Formula & Symmetry & Theory & Predicted minimum direct band gap [eV] \\
\hline
La$_2$AuInSe$_5$ & Cmc2$_1$, #36 & ML-r2SCAN+rVV10 & 0.85 \\